These calculated values have been blurred a little, so none is exact

When migration of interstitial Mo in HfO2 (P21/c) (monoclinic, charge +2, unpaired electrons: 2) is calculated with approximate r2SCAN, the rate-limiting migration barrier (along [1 0 1]) is 3.52 eV.

When a complex of a Nb_Zr substitution and interstitial O in m-ZrO2 is calculated with approximate HSE06 (remark: Nb_Zr–O_i(-3) is lower with its parts further apart; the host may rearrange around Nb_Zr–O_i(-3)), the binding energy of the complex formed via Nb_Zr(-1) + O_i(-2) → Nb_Zr–O_i(-3) is -0.29 eV.